Formula	Method	Unrelaxed work of adhesion [J/m^2]
ML zirconium disulfide/copper(111) interface	ML-r2SCAN+rVV10	1.16
ML α-In<sub>2</sub>Se<sub>3</sub> (tetrahedral indium down)/rhenium(0001) interface	ML-r2SCAN+rVV10	3.04